Estimates, from a fitted model

Columns: ML-estimated static dielectric constant; ML-estimated highest phonon frequency [wavenumbers]; ML-estimated optical dielectric constant; ML-estimated volume per atom [Å³]
Li3La0.0059B0.0531SbO4.089: 11 770 3.13 9.52
Sr3V2S6: 14 380 6.1 22.0
Mn2TeO6: 14 780 5.2 10.88
Ge3Sb2S9: 17 440 6.9 24.7
Pd0.03Cu2.97N0.98O0.05: 11 650 10.1 13.63
Mg6Bi5H3O15: 23 1600 4.43 12.38
MgSiTa2Se8: 18 450 8.7 23.7
AgTa0.2Nb0.8O3: 210 820 6.1 12.23
RbAgMoO4: 7.5 900 3.27 18.21
Mo0.06PdW0.94O4: 13 900 5.8 12.43
K6Ni4C6O19: 5.9 1400 2.70 12.60
Mn5HgH5IN6O: 12 2300 5.3 12.85
La4Fe3BiO12 (R32): 39 670 5.7 13.01
NaMgFe3F9: 7.1 570 2.04 11.92
Cs2NiO2: 7.9 650 3.14 26.6
lithium chlorate (LiClO3): 5.7 1000 2.49 12.67
Ca2Bi2S5: 41 290 9.0 25.1
CsNbSeO6: 17 1000 3.42 17.04
Sr3Dy2O5Cl2: 15 590 3.51 18.34
lithium magnesium germanate (Li2MgGeO4) (Fm-3m): 7.3 760 2.83 10.50
Ba3Ta2Cd0.9Ni0.1O9 (P-3m1): 36 840 4.41 14.26
Sr2CdSi2O7: 9 990 2.92 13.91
ZnRuSiO5: 11 990 4.63 10.99
FeTa0.03Sb0.97O4: 17 810 4.92 10.96